In0.4375Al0.125Ga0.4375P/CdxMg1−xS (x = 0.125) interface, coherently strained to (001)-oriented GaAs by ML-HSE06 + SOC -> estimated E_g(Cd0.125Mg0.875S) 4.0 eV
InSb/InAs interface, coherently strained to (001)-oriented In0.8125Ga0.1875Sb by ML-HSE06 + SOC -> estimated E_g(InAs) 0.09 eV
Ge/In0.375Al0.0625Ga0.5625P interface, coherently strained to (001)-oriented Si0.5Ge0.5 by ML-HSE06 + SOC -> estimated E_g(In0.375Al0.0625Ga0.5625P) 2.0 eV
Si0.21875Ge0.78125/Si0.09375Ge0.90625 on Si0.5Ge0.5(001) by ML-HSE06 + SOC -> estimated E_g(Si0.09375Ge0.90625) 0.7 eV
InxGa1−xAs (x = 0.4375)/AlxGa1−xAs (x = 0.875) interface, coherently strained to (001)-oriented GaAs by ML-HSE06 + SOC -> estimated E_g(Al0.875Ga0.125As) 2.0 eV
Al0.375Ga0.625As0.3125P0.375Sb0.3125/Si0.5625Ge0.3125Sn0.125 interface, coherently strained to (001)-oriented Si0.5Ge0.5 by ML-HSE06 + SOC -> estimated E_g(Si0.5625Ge0.3125Sn0.125) 0.7 eV
In0.25Al0.0625Ga0.6875As/In0.0625Ga0.9375As0.8125P0.1875 interface, coherently strained to (001)-oriented In0.875Al0.125As by ML-HSE06 + SOC -> estimated E_g(In0.0625Ga0.9375As0.8125P0.1875) 0.42 eV
In0.5Al0.1875Ga0.3125As/In0.4375Ga0.5625As0.3125Sb0.6875 on AlAs(110) by ML-HSE06 + SOC -> estimated E_g(In0.4375Ga0.5625As0.3125Sb0.6875) 0.25 eV